These calculated values have been blurred a little, so none is exact

compound & system & functional & remark & binding energy (positive if they attract) (B_Si(0) + N_O(+1) → B_Si–N_O(+1)) [eV] \\
\hline
hafnon (HfSiO$_{4}$) & nitrogen–boron complex (N$_{\mathrm{O}}$–B$_{\mathrm{Si}}$) & approximate HSE & B_Si–N_O(+1) has rearranged away from the named sites & 3.05 \\